Estimated by a model fitted to DFT

Calculations on a vacancy left by a missing Hf atom directly beside a single Y atom replacing Hf in monoclinic HfO2 (P21/c) with surrogate HSE06 yield a binding energy (positive if they attract) (Y_Hf(-1) + v_Hf(-2) → Y_Hf–v_Hf(-3)) of 0.09 eV.